ordered ZnGa₀.₀₆₂₅Al₀.₉₃₇₅ON (Cm), O-site Rh (Rh_{O}) by ML-DFT-HSE06 (remark: further charges may be stable) -> transition level below conduction band (+1/0) 2.5 eV
ditantalum pentoxide (C2/c), Ta-site vanadium by ML-r2SCAN with HSE06 band edges (remark: further charges may be stable) -> transition level below conduction band (+1/0) 3.7 eV
MgCd7O8 (P3m1), Al on Mg's site by ML-r2SCAN with HSE06 band edges (remark: further charges may be stable) -> transition level below conduction band (+1/0) 0.0 eV
platinum selenide (PtSe) (P4₂/mbc), Se-site Br (Br_{Se}) by ML-DFT-HSE06 (remark: further charges may be stable) -> transition level below conduction band (+1/0) 0.0 eV
neodymium copper sulfide (NdCuS₂) (P2₁/c), S-site Cl (Cl_{S}) by ML-r2SCAN with HSE06 band edges (remark: further charges may be stable; 4f levels left out) -> transition level below conduction band (+1/0) 0.0 eV
BiO(PO4) (P-1), interstitial P by ML-DD-RSH-CAM (remark: further charges may be stable) -> transition level below conduction band (+1/0) 1.0 eV
palladium(II) selenite (P2₁/m), O-site N (N_{O}) by ML-DFT-HSE06 (remark: further charges may be stable) -> transition level below conduction band (+1/0) 2.7 eV
Ga2AsP (I-42d), As on Ga's site by ML-r2SCAN+rVV10 with HSE06 band edges (remark: further charges may be stable) -> transition level below conduction band (+1/0) 1.0 eV
LaSiAsO₆ (Pbcn), As-on-La antisite (As_{La}) by ML-DD-RSH-CAM (remark: further charges may be stable) -> transition level below conduction band (+1/0) 4.9 eV
PtO₂N₂ (R-3m), interstitial H (Hᵢ) by ML-DD-RSH-CAM (remark: further charges may be stable) -> transition level below conduction band (+1/0) 1.8 eV
Ag2CdSiS4 (Pmn21), In on Cd's site by ML-DD-RSH-CAM (remark: further charges may be stable) -> transition level below conduction band (+1/0) 0.4 eV
Ba2OTe (P4/nmm), Br on O's site by ML-r2SCAN+rVV10 with HSE06 band edges (remark: further charges may be stable) -> transition level below conduction band (+1/0) 0.0 eV